Rough figures, taken from calculations and perturbed at random

1. hexagonal La2O3, N substituting for O immediately neighbouring F on the O sublattice: approximate HSE06 0/-2 level below the conduction band minimum 0.53 eV